# Estimates from a network trained on simulations (not calculations)

Co1 Ga2 Pt1 in P-1 by ML-r²SCAN → ωp,max 4.03 eV
MoTi3S6 in R-3 by ML-r²SCAN → ωp,max 2.23 eV
Ca2 Mg1 O6 Pt1 in P21/c by ML-r²SCAN → ωp,max 1.51 eV
Al1 Cu4 in Imma by ML-r²SCAN → ωp,max 8.05 eV
ordered Mn2Al1.5In1.5Zn2Cr in P21/m by ML-r²SCAN → ωp,max 3.40 eV
Ni1 Ru1 Y3 in Pmmn by ML-r²SCAN → ωp,max 3.28 eV
Cr1 Ti2 in P6/mmm by ML-r²SCAN → ωp,max 2.87 eV
Y3AuSn3 in C2/m by ML-r²SCAN → ωp,max 2.44 eV
Pd1 S8 Zr4 in P63/mmc by ML-r²SCAN → ωp,max 1.58 eV
Nb1 Pd1 Ti1 Zn1 in P4mm by ML-r²SCAN → ωp,max 4.30 eV
Se1 Zr1 in P-6m2 by ML-r²SCAN → ωp,max 1.07 eV
Ge4 La1 Rh4 Y1 in P4/mmm by ML-r²SCAN → ωp,max 4.67 eV
Cu1 Hf2 Pd1 in P4/mmm by ML-r²SCAN → ωp,max 5.15 eV
ordered MgIn0.5Ga0.5 in P4/mmm by ML-r²SCAN → ωp,max 9.46 eV
HfIr in Immm by ML-r²SCAN → ωp,max 5.58 eV
Ga5 Si1 Sn1 in P4/mmm by ML-r²SCAN → ωp,max 8.87 eV